Predictions of a model fitted to DFT for materials that may not exist (not simulated directly)

crystal  case  method  remark  result
interface of CaTiO3 with SrHfxGe1−xO3 (x = 0.25) on a (001) SrTiO3 substrate  -  an ML model of a dielectric-dependent hybrid + spin-orbit coupling  this method failed a lab check  VBM of the first layer relative to the second layer 0.2 eV
brannerite-type O6ThTi2  (001)-oriented surface, from the bulk band edges  ML-r2SCAN  -  ionization potential (IP) 6.3 eV